Surrogate-model predictions for possibly hypothetical materials (not simulated directly)

| Crystal | Space group | Method | Static permittivity |
|---|---|---|---|
| orthorhombic CaMg₃Zn₁₂Te₁₆ | Fdd2 | ML-r2SCAN and r2SCAN+rVV10 | 9.6 |
| tetragonal Zn₂TeS | I-42d | ML-HSEsol | 9.3 |
| rhombohedral Y₈P₃NF₁₂ | R-3 | ML-r²SCAN | 16.7 |
| YAs3O9 | Cc | ML-r²SCAN | 6.6 |
| orthorhombic CuB₄O₇ | Cmcm | ML-r²SCAN | 7.6 |
| LiCu2TaSe4 | P-42m | ML-r2SCAN and r2SCAN+rVV10 | 5.89 |
| rhombohedral Ba₈Sn₃Zr₅O₂₄ | R-3m | ML-r²SCAN | 29.5 |
| tetragonal MgZnGa₄S₈ | P-4 | ML-r2SCANh | 8.1 |
| cubic TiPdSi | F-43m | ML-r²SCAN | 24.8 |
| monoclinic Ba₂VZn₂MoF₁₄ | C2/m | ML-r²SCAN | 10.1 |
| orthorhombic C₂H₇N₃O₃ | Ibam | ML-r²SCAN | 4.34 |
| hexagonal CaSm₄SnS₈ | P6₃mc | ML-HSE | 21.0 |
| BaTiSi3O9 | P-6c2 | ML-r²SCAN | 10.7 |
| Ag2GeTeS2 | Imm2 | ML-r2SCAN and r2SCAN+rVV10 | 12.0 |
| orthorhombic CsLuF₄ | Cmcm | ML-r²SCAN | 6.9 |
| triclinic Sr₂Ta₂O₇ | P-1 | ML-r²SCAN | 10.5 |
| monoclinic Ca₂GaRuO₆ | P2₁/c | ML-r²SCAN | 23.4 |
| triclinic Hf₇SnO₁₆ | P-1 | ML-r2SCANh | 17.4 |
| ScTaRh2Sb2 | Ccce | ML-r²SCAN | 22.8 |
| monoclinic MnGe₃PO₈ | C2/c | ML-r2SCAN+U and PBEsol+U | 9.8 |
| KNb2PSe10 | Pc | ML-HSEsol | 9.8 |
| hexagonal RbCaP₃O₉ | P-6c2 | ML-r²SCAN | 5.26 |
| cubic Li₃TaSe₄ | P-43m | ML-r2SCAN and r2SCAN+rVV10 | 4.27 |
| triclinic AlPaBr₄Cl₃F | P1 | ML-r2SCANh | 5.33 |